Machine-learning estimates, not calculations

monoclinic ZrO2 (space group P21/c), F interstitial immediately neighbouring a vacancy left by a missing O atom; ML-predicted HSE06 (remark: shallow levels aren't counted); location of ε(+1/0) above the valence band edge 4.18 eV
zinc-blende GaP (space group F-43m), first-neighbour pair formed by interstitial O and the V_P defect; surrogate HSE06; binding energy (positive if they attract) (v_P(-2) + O_i(0) → v_P–O_i(-2)) 1.24 eV
cubic BN, complex of Cd occupying one B site and the Mn-on-B substitution at nearest-neighbour separation; ML-estimated HSE06; binding energy (positive if they attract) (Cd_B(-1) + Mn_B(-1) → Cd_B–Mn_B(-2)) -0.56 eV
rhombohedral perovskite LaAlO3, single Ta atom replacing La in the first coordination shell of Zn at a site normally held by La; ML-HSE06 (remark: shallow levels aren't counted); energy of the -1/-3 transition below the conduction band bottom 0.33 eV
rutile TiO2, complex of C substituting for O and Mg at a Ti site; surrogate HSE06 (remark: shallow levels aren't counted); +4/+2 thermodynamic level below the CBM 1.13 eV
Hf0.5Zr0.5O2 in hafnia's polar orthorhombic form, with Hf and Zr in alternate (001) planes, 0 state of Ar(i); ML-HSE06; energy barrier for diffusion (excluding formation) 1.47 eV
α-quartz SiO2, Al-on-Si substitution next to Be on the Si sublattice; surrogate HSE06; binding energy of the pair in charge state -2 -0.33 eV
cubic indium(III) oxide, vanadium interstitial neighboring a missing oxygen atom; ML-HSE; association energy (energy cost of separating the pair) for Fermi energy at mid-gap -1.62 eV
β-Ga2O3, Ga atom at an interstitial site beside a Mo atom occupying a Ga site; ML-estimated HSE06; binding energy (positive if they attract) (Mo_Ga(+1) + Ga_i(+3) → Mo_Ga–Ga_i(+4)) -0.78 eV
InP, Cd_In + V_In complex with charge -4, zinc-blende; estimated r2SCAN; long-range migration barrier 1.66 eV
silicon (Si), vanadium in an interstitial position next to Nb on a lattice site; ML-hybrid DFT (HSE06); pair binding energy (neutral defects, isolated defects minus complex) 0.93 eV
θ-Al2O3, Mn on Al's site next to interstitial H; ML-HSE06; binding energy of the 0 complex 0.98 eV